Estimates, from a fitted model

Columns: ML-estimated optical dielectric constant; ML-estimated bulk modulus K [gigapascals]
Al0.9In0.1N = 4.34 190
Ge2CN4 = 3.70 69
Sr3PN = 7.3 56
BaTe3Ag2SnS = 8.1 28
Bi0.13Ce0.87VO4 = 4.18 110
Y3Ir3S2O15 = 4.02 130
hafnium dinitride = 9.1 310
Fm-3m Pb0.95Eu0.05S = 17.1 53
EuInS2.4Se0.6 = 7.4 58
PdBr4 = 7.0 15
S0.8O0.2 = 4.26 9
CaAs2O4 = 3.48 38
GeV4S6Se2 = 12.4 74
GaBi2As3 = 22.6 49
MgCr2Se4 (Fd-3m, #227) = 7.3 74
Ni7SbO12 = 6.8 190
ScCrTe3 = 13.4 41
Ir0.91Se1.75P0.25 = 14.0 110
BiCuO2 = 6.3 80
Al0.94CrGa0.06O6Y2 = 4.06 200
YGaI3Cl3 = 3.71 14
Al0.64Ga0.36N = 4.43 200
Zn3B7ClO13 = 2.92 180
Rb3Ga3Ge7S20 = 4.73 26